ML-r2SCAN on a learned potential's paths gives nickel diffusion via vacancies in rhombohedral Mg2Ni9Tb (R-3m) (path: the easiest) a migration barrier Em of 1.25 eV.
ML-r2SCAN+rVV10 predicts that tetragonal Ga2MnP4Zn2 (P-42_1m) has an incompressibility of 83 GPa.
ML-r2SCAN+rVV10 predicts that monoclinic C6H16AuBF4N4 (C2/c) has a conduction-band effective mass of 1.31 m₀.
ML-r2SCAN+rVV10 gives two-layer Zn3In2S6 (remark: this method failed a lab check) a separation work of 0.501 J/m^2.